amorphous Hf-Sr-O-N (cation ratio Hf:Sr = 58:42, N/(N+O) = 0.2) by ML-r2SCAN+rVV10 (remark: a learned potential made the glass) -> ΔEf -3.12 eV/atom
film of crystalline TiAlN2 on a-ZrO2, with 4.5 O/nm² at the interface by ML-r2SCAN (remark: a learned potential made the glass) -> work of separation W_sep without relaxation 5.52 J/m²
amorphous As–Sb–Te (19 at.% As, 14 at.% Sb and 67 at.% Te) by an ML model of a learned potential -> density ρ 5.80 g/cm3
Fm-3m Li2Se(111) covered by P4/mmm TiAl(110), fit 2 by ML-r2SCAN+rVV10 with HSE06 band edges (remark: this method failed a lab check) -> ΦBn 1.33 eV
Ba3Ga2TcO8 [R-3m], (10-11)-oriented surface by ML-r2SCAN+rVV10 -> ionisation energy 3.25 eV
amorphous La60B22Al18 oxynitride with 14% N by ML-r2SCAN (remark: a learned potential made the glass) -> DC dielectric constant 19.7
Mo3Re2 [P4/mbm], neutral Re vacancy, Re-rich growth conditions by ML-r2SCAN -> E_form 2.37 eV
VP3O9 [Cc] by ML-HSE06 -> estimated bandgap 3.38 eV
Ir2AgZn4 [Cmmm] by ML-r2SCAN -> estimated bandgap 0.00 eV
LiCa2I4Cl [I4/mcm] by ML-r2SCAN -> electronic contribution to the dielectric constant from r2SCAN 3.68
W(110) in contact with Pd2Si(0001) by ML-r2SCAN+rVV10 (remark: this method failed a lab check) -> work of separation 3.84 J/m²
Nb12PtZn3 [Pmmm] by ML-r2SCAN -> estimated bandgap 0.00 eV
La4MgSi3O13 [P6_3] by ML-r2SCAN -> elastic shear modulus 54 GPa
Fm-3m Cu(111)/I-42d AgInS2(101) junction by ML-r2SCAN+rVV10 (remark: this method failed a lab check) -> work of separation 1.49 J/m²
NiSbTe [Pmn2_1] by ML-vdW-DF-cx -> estimated bandgap 0.00 eV
BL HfSeTe by ML-r2SCAN+rVV10 (remark: this method failed a lab check) -> work of separation 0.292 J/m²
amorphous Ag–Te–S (15 at.% Ag, 73 at.% Te and 12 at.% S) by ML-r2SCAN+rVV10 (remark: a learned potential made the glass) -> ΔEf 0.09 eV/atom
C8H3BrSe3 [P21/c] by ML-r2SCAN+rVV10 -> estimated bandgap 2.12 eV
Pd2AuIn [Fm-3m], (331)-oriented surface by ML-r2SCAN -> surface energy per unit area 1.24 J/m²
Ag3InF8 [P1] by ML-HSE06 -> high-frequency dielectric constant 4.88
Sc2TaFe [Pbam] by ML-r2SCAN -> plasma frequency 2.31 eV
P2_1/m ZrSe3(001)/P-3m1 TiS2(0001) interface, fit 2 by ML-r2SCAN+rVV10 with HSE06 band edges -> VBM of ZrSe3 relative to TiS2 0.02 eV
SrCaTi2Bi4O12 [P-1], (1-22) surface by ML-r2SCAN -> ionisation energy 5.61 eV
amorphous YZrAlSiOx (Y:Zr:Al:Si = 47:27:15:11) by ML-r2SCAN+rVV10 (remark: a learned potential made the glass) -> density ρ 4.75 g/cm3
a-Mg0.6Nb0.4O1.6/Si by ML-r2SCAN with hybrid band edges (remark: a learned potential made the glass; this method failed a lab check) -> conduction band offset (barrier for electrons) 0.81 eV
Sr2CaSnS4 [P2/m] by ML-r2SCAN and r2SCAN+rVV10 -> low-frequency dielectric constant 29.9
ML MoSe2 supported on TiN(110) by ML-r2SCAN+rVV10 with HSE06 band edges (remark: this method failed a lab check) -> ΦBn 0.42 eV
amorphous Lu0.7Al0.3O1.5 on GaN by ML-r2SCAN with hybrid band edges (remark: a learned potential made the glass; this method failed a lab check) -> conduction band offset (barrier for electrons) 1.67 eV
YPtAu2 [Cmcm], (111) surface by ML-r2SCAN -> surface energy per unit area 1.22 J/m²
Nb4W3Mo2 [P-3m1] by ML-r2SCAN -> formation enthalpy -0.10 eV/atom
C4H12N14O2 [P2_1/c], neutral N vacancy, N-rich growth conditions by ML-r2SCAN -> E_form 0.44 eV
RaNi2SiP [P3m1] by ML-r2SCAN -> plasma frequency 4.29 eV